These calculated values have been blurred a little, so none is exact.

Approximate r2SCAN (VASP, relaxed) | sample 3 of the Si0.5Ge0.5/amorphous Ti0.62(Si,Ge)0.38 junction with Si replaced by In at site 1 of plane 1 (neighbour shell of 3 Ti, 2 Ge and 1 Si) | segregation energy ΔE_seg vs. bulk | about -0.93 eV
Property: substitutional impurity energy on the silicon site in the bulk region of Si0.75Ge0.25, referenced to the principal interface site; system: Be in place of Ge or Si at the interface of Si on Si0.75Ge0.25(001) (1.66×10¹⁴ per cm²) (remark: the alloy is an ordered stand-in); approximate DFT-HSE06 value: 0.06 eV.
Within the approximate DFT-HSE06 approximation, the metastable donor level (+/0) below E_c for the C–H complex (C_O–H_i) in monoclinic ZrO2 takes the value about 1.95 eV.
The predicted binding energy (As_Si^+ + Mg_Si^0 -> (As_Si-Mg_Si)^+, positive = bound) for the As–Mg complex (As_Si–Mg_Si) in alpha-quartz SiO2 (P3_221) (remark: the host may rearrange around As_Si–Mg_Si(+1); the host may rearrange around Mg_Si(0)), using approximate DFT-HSE06, is about 0.99 eV.
Based on approximate DFT-HSE06, the transition level (4+/2+) above E_v for the S–S complex (S_O–S_O) in monoclinic HfO2 (P2_1/c) (remark: a level of S_O–S_O may be missing) is estimated at about 1.57 eV.
